{"compound": "Ba3SrTe4", "space_group": "Cmmm", "method": "ML-r²SCAN+rVV10", "effective mass of electrons [mₑ]": 0.38}
{"compound": "CsV(CO3)2", "space_group": "R-3, rhombohedral", "method": "ML-r²SCAN+U", "effective mass of electrons [mₑ]": 3.3}
{"compound": "Mg2BN2Br", "space_group": "C2/c, monoclinic", "method": "ML-r²SCAN+rVV10", "effective mass of electrons [mₑ]": 0.36}
{"compound": "Rb2NaYCl6", "space_group": "P21/c", "method": "ML-r²SCAN+rVV10", "effective mass of electrons [mₑ]": 5.5}
{"compound": "CsRbKH3", "space_group": "P2_1/m, monoclinic", "method": "ML-r²SCAN+rVV10", "effective mass of electrons [mₑ]": 0.59}
{"compound": "dibismuth trimolybdenum dodecaoxide (Bi2Mo3O12)", "space_group": "Pbcn, orthorhombic", "method": "ML-r2SCAN", "effective mass of electrons [mₑ]": 2.44}
{"compound": "AlSnO(BO3)", "space_group": "Pnma, orthorhombic", "method": "ML-r2SCAN", "effective mass of electrons [mₑ]": 1.03}
{"compound": "BaSrGa4Ge2O12", "space_group": "C2, monoclinic", "method": "ML-r2SCAN", "effective mass of electrons [mₑ]": 0.39}
{"compound": "Ba2CoRuO6", "space_group": "Pbcn, orthorhombic", "method": "ML-r²SCAN+U", "effective mass of electrons [mₑ]": 9.6}
{"compound": "CdYbCl4", "space_group": "Cmmm, orthorhombic", "method": "ML-r²SCAN+rVV10", "effective mass of electrons [mₑ]": 0.42}
{"compound": "Mg14TiFeO16", "space_group": "P4/mmm, tetragonal", "method": "ML-r²SCAN+U", "effective mass of electrons [mₑ]": 1.14}
{"compound": "Mn22H24CoN4O8", "space_group": "P-1", "method": "ML-r²SCAN+rVV10", "effective mass of electrons [mₑ]": 3.5}
{"compound": "Lu3HfCu2Sb5O16", "space_group": "Pmn2_1, orthorhombic", "method": "ML-r2SCAN", "effective mass of electrons [mₑ]": 1.16}
{"compound": "Mg3SiPN5", "space_group": "P4/nnc", "method": "ML-r²SCAN+rVV10", "effective mass of electrons [mₑ]": 0.46}
{"compound": "C6H9ClN4O", "space_group": "P-1, triclinic", "method": "ML-r²SCAN+rVV10", "effective mass of electrons [mₑ]": 5.6}
{"compound": "LiCoPtO4", "space_group": "P1, triclinic", "method": "ML-r²SCAN+U", "effective mass of electrons [mₑ]": 2.22}
{"compound": "GaZrF7", "space_group": "Cmme, orthorhombic", "method": "ML-r2SCAN", "effective mass of electrons [mₑ]": 3.8}
{"compound": "CaMn4O8", "space_group": "C2/m, monoclinic", "method": "ML-r²SCAN+U", "effective mass of electrons [mₑ]": 1.75}
{"compound": "Ca2GeWO6", "space_group": "P2_1/c, monoclinic", "method": "ML-r²SCAN+U", "effective mass of electrons [mₑ]": 3.1}
{"compound": "Cs2AgF8", "space_group": "P2/m, monoclinic", "method": "ML-r2SCAN", "effective mass of electrons [mₑ]": 10.2}
{"compound": "MgTa2S4", "space_group": "Pnnm, orthorhombic", "method": "ML-r²SCAN+rVV10", "effective mass of electrons [mₑ]": 0.54}
{"compound": "RbTlPAuSe2S2", "space_group": "Fmm2, orthorhombic", "method": "ML-r2SCAN", "effective mass of electrons [mₑ]": 0.51}
{"compound": "K2MnSi3NiO10", "space_group": "P1, triclinic", "method": "ML-r²SCAN+U", "effective mass of electrons [mₑ]": 11.6}
{"compound": "CsGa(SO4)2", "space_group": "C2", "method": "ML-r²SCAN+rVV10", "effective mass of electrons [mₑ]": 0.61}
{"compound": "FrRb2In(PO4)2", "space_group": "P-3m1, trigonal", "method": "ML-r2SCAN", "effective mass of electrons [mₑ]": 0.47}
{"compound": "Hg15H36C12N4O8", "space_group": "P-1, triclinic", "method": "ML-r²SCAN+rVV10", "effective mass of electrons [mₑ]": 0.69}
{"compound": "Rb2PtBrCl3", "space_group": "C2/c, monoclinic", "method": "ML-r²SCAN+rVV10", "effective mass of electrons [mₑ]": 1.01}
{"compound": "Na2LiMgZrAgS5", "space_group": "C222, orthorhombic", "method": "ML-r²SCAN+rVV10", "effective mass of electrons [mₑ]": 0.81}
{"compound": "RbYNiWO6", "space_group": "P21", "method": "ML-r²SCAN+U", "effective mass of electrons [mₑ]": 10.5}
{"compound": "Na3GaSe3", "space_group": "P21/c", "method": "ML-r²SCAN+rVV10", "effective mass of electrons [mₑ]": 0.267}
{"compound": "PbBi2MgO6", "space_group": "R3, rhombohedral", "method": "ML-r2SCAN", "effective mass of electrons [mₑ]": 1.34}
{"compound": "KO4H4F", "space_group": "Pbca, orthorhombic", "method": "ML-r2SCAN", "effective mass of electrons [mₑ]": 2.61}